# Approximate values from a learned model for materials that may not exist (not simulated directly)

SnGeTe glass (atomic ratio Sn:Ge:Te = 4:31:65) was studied in ML-r2SCAN+rVV10 (remark: a learned potential made the glass), where its density equals 5.50 g/cm³.

The (101) surface of Cr3SnTe2 (space group C2) was studied in ML-r2SCAN+rVV10, where its surface energy equals 0.63 J/m2.

Within ML-r2SCAN+rVV10, Ta(110) on top of Pt₂Si(100) (remark: this method failed a lab check) is found to have a work of separation of 4.44 J/m².

Within ML-r2SCAN, quasi-harmonic to first order, Hf₄MgO₂Pd (space group P2₁/c) is found to have a mean linear thermal expansion at 300 K by r2SCAN of 8.7 10⁻⁶/K.

Ni₂B deposited on 4H-SiC(0001) was studied in ML-r2SCAN, where its interface energy equals 1.71 J/m².

amorphous Ti78Fe22 oxide was studied in ML-r2SCAN+rVV10 (remark: a learned potential made the glass), where its density equals 4.15 g/cm³.

Within ML-r2SCAN, Ba₂P₄SiTi (space group C2/m) is found to have a mean linear thermal expansion at 300 K of 12.6 ppm/K.

MoWSiB glass (atomic ratio Mo:W:Si:B = 36:24:5:35) was studied in ML-r2SCAN (remark: a learned potential made the glass), where its density equals 11.26 g/cm³.